Approximate values from a learned model for materials that may not exist (not calculations)

Task: estimate the ML-r²SCAN+U result for GaVMoO$_{6}$ in P4$_{2}$nm (remark: without LO-TO splitting).
Answer: highest Γ-point phonon frequency 820 cm-1

Q: What does ML-r²SCAN give for the LaNiMg$_{2}$(112) surface in Cmcm?
A: The workfunction is 3.3 eV.

Task: estimate the ML-r²SCAN result for CsLiAl2Bi3Te2S7 in P2 (at 300 K).
Answer: lattice thermal conductivity κ$_{pure}$ of isotopically pure material 0.7 W m⁻¹ K⁻¹

Task: estimate the ML-HSE06 + spin-orbit coupling result for the Al$_{0.0625}$Ga$_{0.9375}$Sb/Zn$_{0.9375}$Mg$_{0.0625}$Se$_{0.4375}$Te$_{0.5625}$ interface (substrate: InP(110)) (remark: this method failed a lab check).
Answer: conduction band step from the first layer to the second layer 0.1 eV

Task: estimate the ML-r²SCAN result for the SrAlMgNbO$_{6}$(010) surface in Pc.
Answer: VBM depth below vacuum 6.3 eV

Task: estimate the ML-r²SCAN+rVV10 result for single-layer SnS$_{2}$ contacted by Y(0001).
Answer: W$_{ad}$ (unrelaxed) 8.7 J/m2

Task: estimate the ML-PBEsol result for Mn2Co12Ag6Sb12Ir in Cmmm.
Answer: electron-phonon resistivity at 300 K 48 μΩ cm

Q: What does ML-r²SCAN+rVV10 with HSE06 band edges give for Fm$\bar{3}$m BaF$_{2}$(111) on a Fm$\bar{3}$m RbCl(110) substrate?
A: The valence band step from the substrate to the film is -1.8 eV.

Task: estimate the ML-r²SCAN+U result for a neutral Al vacancy in Al5Te3O20 in P1 (Al-rich).
Answer: defect formation enthalpy ΔH$_{f}$ 11.2 eV

Task: estimate the ML-r²SCAN result for Si$_{7}$Se$_{12}$S$_{2}$ in I$\bar{4}$.
Answer: modulus of elasticity in shear 5 GPa

Q: What does ML-r²SCAN give for the KBe$_{4}$P$_{3}$(10$\bar{1}$1) surface in R$\bar{3}$m?
A: The VBM depth below vacuum is 3.4 eV.

Q: What does ML-r²SCAN give for the (11-23) surface of U2Rh3Ge in R-3m?
A: The workfunction is 3.6 eV.

Q: What does ML-r²SCAN+rVV10 give for N$_{13}$H$_{22}$O in P2$_{1}$?
A: The E$_{f}$ is -0.3 eV atom⁻¹.

Q: What does ML-HSE06 give for P vacancy in MgP2 in P43212 (remark: further charges may be stable)?
A: The (+/0) level relative to the valence band maximum is 1.1 eV.

Q: What does ML-r²SCAN+rVV10 give for P6$_{3}$/mmc MoSe$_{2}$(0001) with a P4$_{2}$/nmc Zn$_{3}$P$_{2}$(100) overlayer (remark: this method failed a lab check)?
A: The work of interfacial separation is 0.3 J/m2.

Q: What does ML-r²SCAN give for AgSbSe2 in I-42d?
A: The average linear thermal expansion coefficient at 300 K is 9 ppm/K.

Q: What does ML-r²SCAN+rVV10 give for the (120) surface of ZnAlSbTe in Pmn21?
A: The VBM depth below vacuum is 5.2 eV.

Task: estimate the ML-r²SCAN+rVV10 with HSE06 band edges result for I4$_{1}$/a CaZnF$_{4}$(112) on a P$\bar{4}$m2 InGaAs$_{2}$(100) [zincblende (110)] substrate.
Answer: valence band step from the substrate to the film -5.4 eV

Q: What does ML-r²SCAN+rVV10 with HSE06 band edges give for single-layer MoSSe (S side down) contacted by Rh(111) (remark: this method failed a lab check)?
A: The Schottky barrier height for electrons is 0.7 eV.

Task: estimate the ML-r²SCAN result for the In$_{3}$Sn(110) surface in Fm$\bar{3}$m.
Answer: E$_{surf}$ 0.3 J/m2

Task: estimate the ML-r²SCAN+rVV10 result for C$_{2}$H$_{6}$ClN$_{5}$ in P4/mmm.
Answer: lattice contribution to the thermal conductivity at 300 K (directional average, single isotope per element, r2SCAN + BTE) 2.5 W m⁻¹ K⁻¹

Q: What does ML-r²SCAN+rVV10 give for bilayer 1T-TaTe2 (remark: this method failed a lab check)?
A: The interlayer separation energy is 0.38 J/m2.

Task: estimate the ML-r²SCAN+rVV10 result for the In$_{4}$SbS$_{3}$(10$\bar{1}$4) surface in R$\bar{3}$m.
Answer: workfunction 4.3 eV

Q: What does ML-r²SCAN give for Pd$_{2}$InSn in P6$_{3}$/mmc?
A: The predicted band gap is 0.0 eV.

Q: What does ML-r²SCAN+rVV10 give for Ag$_{2}$MgGeTe$_{4}$ in I$\bar{4}$m2 (remark: without LO-TO splitting)?
A: The highest Γ-point phonon frequency is 259 cm-1.

Task: estimate the ML-r²SCAN+rVV10 result for the RbNpS$_{3}$(210) surface in Pm$\bar{3}$m.
Answer: E$_{surf}$ 0.5 J/m2

Q: What does ML-r²SCAN give for Na$_{2}$Ac$_{2}$Al$_{3}$Zn$_{3}$Si$_{2}$ in Pmma?
A: The modulus of elasticity in shear is 34 GPa.

Q: What does ML-r²SCAN give for KSrVO$_{4}$ in P2$_{1}$2$_{1}$2$_{1}$?
A: The predicted band gap is 4.4 eV.

Q: What does an ML model of a dielectric-dependent hybrid + spin-orbit coupling give for the Sr$_{0.5}$Pb$_{0.5}$Zr$_{0.75}$Ti$_{0.25}$O$_{3}$/SrTiO$_{3}$ interface (substrate: BaTiO$_{3}$(001)) (remark: this method failed a lab check)?
A: The valence band step from the second layer to the first layer is 0.6 eV.

Q: What does ML-HSE06 give for Mg$_{2}$Hg$_{2}$Te$_{3}$I$_{2}$ in I$\bar{4}$m2?
A: The predicted band gap is 1.8 eV.

Task: estimate the ML-r²SCAN with HSE06 band edges result for Zr on O's site in CaBeO2 in Cmcm (remark: further charges may be stable).
Answer: (+/0) level relative to the valence band maximum 4.0 eV

Q: What does an ML model of the study of a defect (r²SCAN, against HSE06's band edges, with one trapped carrier's self-interaction removed) give for a gallium atom occupying a silicon lattice site in SrSiO$_{3}$ in Pm$\bar{3}$m (remark: further charges may be stable)?
A: The ΔE$_{f}$ of the defect at midgap under optimal growth conditions for its formation is -1.5 eV.